ML estimates for materials that may not exist (not calculations).

ML-r2SCAN predicts that Re2OsAl2 (I4/mmm) has a bulk modulus B of 273 GPa.
ML-r2SCAN gives a dilute Zn solute in aluminium (Al) a dissolution energy from the elemental solute of 0.18 eV.
ML-r2SCAN gives melt-quenched amorphous Y–H (36 at.% Y and 64 at.% H, 1.790 g/cm3) (remark: a learned potential made the glass) a static dielectric constant ε0 of 13.0.
ML-HSE06 + SOC predicts that In0.0625Al0.9375As/In0.5625Al0.125Ga0.3125As on InP(001) (remark: this method failed a lab check) has a valence band offset ΔEv (positive if lower in In0.5625Al0.125Ga0.3125As) of -0.30 eV.